# Properties predicted by machine learning for real and hypothetical materials

triclinic Pt₁₄H₂₈N₁₂O₁₀ (P-1, no. 2) | ML-r2SCAN + SOC | SOC-corrected r2SCAN band gap: 0.82 eV
Cs4ZnAs2 (R-3m) | ML-r2SCAN + SOC | SOC-corrected r2SCAN band gap: 0.99 eV
hexagonal lithium bromide (P6₃/mmc, no. 194) | ML-r2SCAN + SOC | SOC-corrected r2SCAN band gap: 5.80 eV
rhombohedral FrLiGa₂Cl₈ (R-3, no. 148) | ML-r2SCAN + SOC | SOC-corrected r2SCAN band gap: 5.17 eV